Machine-learning estimates, not calculations

At the estimated DFT-HSE06 level, Hf on Al's site next to a vacancy of Al in zinc-blende AlAs (F-43m) shows a binding energy (positive if they attract) (Fermi level at mid-gap) of 1.03 eV. At the ML-estimated DFT-HSE06 level, Ga-site La paired with Ga-site Ba (La_Ga–Ba_Ga) in GaN shows a binding energy (positive if they attract) (Ba_Ga(+1) + La_Ga(+1) → Ba_Ga–La_Ga(+2)) of 0.24 eV. At the estimated DFT-HSE06 level, interstitial H next to interstitial Li in C (Fd-3m) shows a binding energy (positive if they attract) (H_i(-1) + Li_i(+1) → H_i–Li_i(0)) of 3.09 eV. According to estimated DFT-HSE06, Lu on Al's site next to interstitial F in alpha-Al2O3 (R-3c) has a binding energy (positive if they attract) (Lu_Al(+1) + F_i(+1) → Lu_Al–F_i(+2)) of 0.31 eV.